Estimated by a model fitted to DFT

1. tetragonal CoPt(001) with an orthorhombic Ta5B6(010) overlayer: surrogate r²SCAN+rVV10 ideal work of separation 5.8 J/m^2
2. orthorhombic Ru2Si(001) with a 413 MAX phase AlTi4N3(0001) overlayer: surrogate r²SCAN+rVV10 ideal work of separation 5.2 J/m^2
3. rhombohedral Ca2PI(0001) with a face-centered cubic Au(100) overlayer: surrogate r²SCAN+rVV10 (remark: this method failed a lab check: work of separation) ideal work of separation 0.4 J/m^2
4. cubic InSb(111)A with a hexagonal TiB2(0001) overlayer: surrogate r²SCAN+rVV10 (remark: this method failed a lab check: work of separation) ideal work of separation 3 J/m^2
5. cubic Rb2Se(110) with a body-centered cubic Mo(100) overlayer: surrogate r²SCAN+rVV10 (remark: this method failed a lab check: work of separation) ideal work of separation 1 J/m^2
6. tetragonal Hf3Si2(110) with a hexagonal Nb3Se4(10-10) overlayer: surrogate r²SCAN+rVV10 ideal work of separation 2.4 J/m^2
7. Ti(0001) on Pd2Si(0001) (Fe2P structure): surrogate r²SCAN+rVV10 (remark: this method has passed no lab check, and failed one on pairs that react) ideal work of separation 4 J/m^2
8. cubic SrTe(100) with a tetragonal Nb5Te4(100) overlayer: surrogate r²SCAN+rVV10 (remark: this method failed a lab check: work of separation) ideal work of separation 0.2 J/m^2
9. W5Si3-type V5Si3(100) with a cubic NbO(100) overlayer: surrogate r²SCAN+rVV10 ideal work of separation 4 J/m^2
10. cubic TiC(100) with an orthorhombic FeAl3Si2(001) overlayer: surrogate r²SCAN+rVV10 ideal work of separation 3.1 J/m^2
11. Pnma SrRuO3(010) on Fm-3m La(100): surrogate r²SCAN+rVV10 ideal work of separation 5.3 J/m^2
12. hexagonal Sr(10-11) with a hexagonal Pd2Ge(10-10) overlayer: surrogate r²SCAN+rVV10 ideal work of separation 2.2 J/m^2